{"compound": "non-crystalline 79.6ZrO2·7.5Bi2O3·12.9SiO2", "method": "ML-r2SCAN with HSE06's shift", "remark": "a learned potential made the glass; this method failed a lab check", "estimated Tauc gap [eV]": 4.53}
{"compound": "non-crystalline 82.3ZrO2·13.5WO3·4.2Ta2O5", "method": "ML-r2SCAN with HSE06's shift", "remark": "a learned potential made the glass; this method failed a lab check", "estimated Tauc gap [eV]": 4.33}
{"compound": "non-crystalline Zr0.35Hf0.33Si0.32O0.8N0.8", "method": "ML-r2SCAN with HSE06's shift", "remark": "a learned potential made the glass; this method failed a lab check", "estimated Tauc gap [eV]": 3.43}
{"compound": "non-crystalline Si13Te68Se19", "method": "ML-r2SCAN with HSE06's shift", "remark": "a learned potential made the glass; this method failed a lab check", "estimated Tauc gap [eV]": 0.73}
{"compound": "non-crystalline As19Sb41S40", "method": "ML-r2SCAN with HSE06's shift", "remark": "a learned potential made the glass; this method failed a lab check", "estimated Tauc gap [eV]": 0.94}
{"compound": "non-crystalline Si0.9Ba0.06Al0.04O0.065N1.237", "method": "ML-r2SCAN with HSE06's shift", "remark": "a learned potential made the glass; this method failed a lab check", "estimated Tauc gap [eV]": 4.40}
{"compound": "non-crystalline Si0.49Hf0.27Al0.24O1.102N0.519", "method": "ML-r2SCAN with HSE06's shift", "remark": "a learned potential made the glass; this method failed a lab check", "estimated Tauc gap [eV]": 4.44}
{"compound": "non-crystalline Ag5Si8Te87", "method": "ML-r2SCAN with HSE06's shift", "remark": "a learned potential made the glass; this method failed a lab check", "estimated Tauc gap [eV]": 0.46}
{"compound": "non-crystalline 86Nb2O5·9Ga2O3·5Ta2O5", "method": "ML-r2SCAN with HSE06's shift", "remark": "a learned potential made the glass; this method failed a lab check", "estimated Tauc gap [eV]": 4.19}
{"compound": "amorphous Ta51La21Cr19Ti9 oxide", "method": "ML-r2SCAN with HSE06's shift", "remark": "a learned potential made the glass; this method failed a lab check", "estimated Tauc gap [eV]": 4.20}
{"compound": "non-crystalline 79.5TiO2·13.3P2O5·7.2Y2O3", "method": "ML-r2SCAN with HSE06's shift", "remark": "a learned potential made the glass; this method failed a lab check", "estimated Tauc gap [eV]": 4.18}
{"compound": "non-crystalline As5Te37Se58", "method": "ML-r2SCAN with HSE06's shift", "remark": "a learned potential made the glass; this method failed a lab check", "estimated Tauc gap [eV]": 0.82}